Estimated by a model fitted to DFT

3C-SiC [F-43m], substitutional Ni on the C site with Ba on the C sublattice as its nearest neighbour; ML-HSE06; neutral binding energy: 1.7 eV
baddeleyite-type HfO2, Se_O-Sr_Hf complex; surrogate HSE06; Fermi-level-dependent binding energy at mid-gap: 0.48 eV